Predictions of a model fitted to DFT for real and hypothetical materials.

[ML-HSE06 + spin-orbit coupling] interface of Ge with GaAs0.25P0.5Sb0.25 grown on GaAs(110) (remark: this method failed a lab check): electron barrier from the first layer into the second = 0.31 eV
[ML-HSE06 + spin-orbit coupling] Al0.9375Ga0.0625As/MgSe on GaSb(001) (remark: this method failed a lab check): electron barrier from the first layer into the second = 0.34 eV
[ML-HSE06 + spin-orbit coupling] ZnTe/Hg0.4375Cd0.5625S0.375Te0.625 on CdTe(001) (remark: this method failed a lab check): electron barrier from the first layer into the second = -1.17 eV
[ML-HSE06 + spin-orbit coupling] interface of InxGa1−xAs (x = 0.75) with AlAs1−xSbx (x = 0.6875) grown on In0.875Al0.125As(001) (remark: this method failed a lab check): electron barrier from the first layer into the second = 1.17 eV
[ML-HSE06 + spin-orbit coupling] In0.3125Ga0.6875As0.6875P0.3125/GaSb on GaAs(001) (remark: this method failed a lab check): electron barrier from the first layer into the second = 0.29 eV
[ML-HSE06 + spin-orbit coupling] Al0.875Ga0.125As/InN on AlAs(001) (remark: this method failed a lab check): electron barrier from the first layer into the second = -1.24 eV
[ML-HSE06 + spin-orbit coupling] Al0.375Ga0.625As/Al0.9375Ga0.0625P on AlP(110) (remark: this method failed a lab check): electron barrier from the first layer into the second = -0.30 eV
[ML-HSE06 + spin-orbit coupling] interface of GaAs1−xSbx (x = 0.8125) with GaAs1−xSbx (x = 0.375) grown on InAs(001) (remark: this method failed a lab check): electron barrier from the first layer into the second = -0.30 eV
[ML-HSE06 + spin-orbit coupling] interface of InxGa1−xSb (x = 0.1875) with In0.25Al0.625Ga0.125Sb grown on In0.1875Ga0.8125Sb(001) (remark: this method failed a lab check): electron barrier from the first layer into the second = 0.66 eV
[ML-HSE06 + spin-orbit coupling] interface of ZnS0.3125Se0.1875Te0.5 with Pd1−xGex (x = 0.53125) grown on Si0.75Ge0.25(001) (remark: this method failed a lab check): electron barrier from the first layer into the second = -0.47 eV
[ML-HSE06 + spin-orbit coupling] interface of Si1−xGex (x = 0.90625) with Si1−xGex (x = 0.625) grown on Ge(110) (remark: this method failed a lab check): electron barrier from the first layer into the second = -0.06 eV
[ML-HSE06 + spin-orbit coupling] interface of In0.125Al0.125Ga0.75N with AlxGa1−xN (x = 0.9375) grown on GaN(0001) (remark: this method failed a lab check): electron barrier from the first layer into the second = 1.45 eV
[ML-HSE06 + spin-orbit coupling] interface of InxGa1−xAs (x = 0.625) with AlSb grown on In0.75Al0.25As(001) (remark: this method failed a lab check): electron barrier from the first layer into the second = 1.13 eV
[ML-HSE06 + spin-orbit coupling] In0.3125Al0.6875As/Zn0.8125Mg0.1875S0.75Te0.25 on InP(001) (remark: this method failed a lab check): electron barrier from the first layer into the second = -0.16 eV
[ML-HSE06 + spin-orbit coupling] interface of In0.25Ga0.75As0.4375P0.5625 with GaAs grown on GaAs(001) (remark: this method failed a lab check): electron barrier from the first layer into the second = -0.08 eV
[ML-HSE06 + spin-orbit coupling] interface of AlAs with InxGa1−xP (x = 0.1875) grown on GaAs(001) (remark: this method failed a lab check): electron barrier from the first layer into the second = 0.10 eV